Estimated by a model fitted to DFT

- Li(110) (Im-3m)/Fe(110) (Im-3m) stack: ML-estimated r²SCAN+rVV10 work of separation 2.16 J/m²
- PtTe2(0001) (P-3m1)/Mo2C(101) (Pbcn) stack: ML-estimated r²SCAN+rVV10 work of separation 2.12 J/m²
- Y4C5(100) (Pbam)/GaS(0001) (P6_3/mmc) stack: ML-estimated r²SCAN+rVV10 (remark: this method failed a lab check: work of separation) work of separation 0.86 J/m²
- WS2(0001) (P6_3/mmc)/PrAlO3(0001) (R-3c) stack: ML-estimated r²SCAN+rVV10 work of separation 0.44 J/m²
- AgCuS(001) (Cmcm)/Bi2O2Te(101) (I4/mmm) stack: ML-estimated r²SCAN+rVV10 work of separation 0.55 J/m²
- Im-3m Nb(110) on Cmcm CrB(021): ML-estimated r²SCAN+rVV10 work of separation 6.64 J/m²
- Cu6Sn5(110) (C2/c)/Ti(0001) (P6_3/mmc) stack: ML-estimated r²SCAN+rVV10 work of separation 3.32 J/m²
- MgB7(001) (Imma)/AlInN2(100) (Pmc2_1) [wurtzite (11-20)] stack: ML-estimated r²SCAN+rVV10 work of separation 3.2 J/m²
- TiAlN2(110) (P4/mmm) [rock salt (100)]/Cu3Al(021) (Pmmn) stack: ML-estimated r²SCAN+rVV10 work of separation 1.61 J/m²
- Al3Sc(111) on SrHfO3(001) (orthorhombic perovskite structure): ML-estimated r²SCAN+rVV10 (remark: this method failed a lab check: a work of adhesion's change between two substrates) work of separation 1.3 J/m²
- HfC(100) (Fm-3m)/SmSF(001) (P4/nmm) stack: ML-estimated r²SCAN+rVV10 (remark: this method failed a lab check: work of separation) work of separation 0.93 J/m²
- Y2BiO2(101) (I4/mmm)/NbGa3(112) (I4/mmm) stack: ML-estimated r²SCAN+rVV10 work of separation 1.31 J/m²
- R-3m RbSmS2(10-11) on R-3m AgScO2(01-12): ML-estimated r²SCAN+rVV10 work of separation 0.63 J/m²
- YCo5(10-10) (P6/mmm)/TbAs(100) (Fm-3m) stack: ML-estimated r²SCAN+rVV10 work of separation 2.53 J/m²
- Tl(0001)/Zr-terminated orthorhombic perovskite-structured CaZrO3(010) interface: ML-estimated r²SCAN+rVV10 (remark: this method failed a lab check: a work of adhesion's change between two substrates) work of separation 0.6 J/m²
- PdS2(001) (Pbca)/BaTe(100) (Fm-3m) stack: ML-estimated r²SCAN+rVV10 work of separation 0.39 J/m²
- Bi2Ir2O7(100) (Fd-3m)/HfGe2(010) (Cmcm) stack: ML-estimated r²SCAN+rVV10 work of separation 2.77 J/m²
- Co(0001) on IrO2(110) (rutile structure): ML-estimated r²SCAN+rVV10 (remark: this method has passed no lab check, and failed one on pairs that react) work of separation 2.96 J/m²
- TiRu(100) (Pm-3m)/HfS2(0001) (P-3m1) stack: ML-estimated r²SCAN+rVV10 (remark: this method failed a lab check: work of separation) work of separation 2.19 J/m²
- Ca(111)/X2 oxyorthosilicate-structured Y2SiO5(001) interface: ML-estimated r²SCAN+rVV10 (remark: this method failed a lab check: a work of adhesion's change between two substrates) work of separation 1.12 J/m²
- HoTl(110) (Pm-3m)/RbCaF3(110) (Pm-3m) stack: ML-estimated r²SCAN+rVV10 (remark: this method failed a lab check: work of separation) work of separation 1.04 J/m²
- NiB(111) (Cmcm)/Ba3P14(010) (P2_1/c) stack: ML-estimated r²SCAN+rVV10 (remark: this method failed a lab check: work of separation) work of separation 0.91 J/m²
- TiTc(100) (Pm-3m)/SrGa4(103) (I4/mmm) stack: ML-estimated r²SCAN+rVV10 work of separation 3.21 J/m²
- Fe(110) (Im-3m)/TlSbTe2(0001) (R-3m) stack: ML-estimated r²SCAN+rVV10 (remark: this method failed a lab check: work of separation) work of separation 0.72 J/m²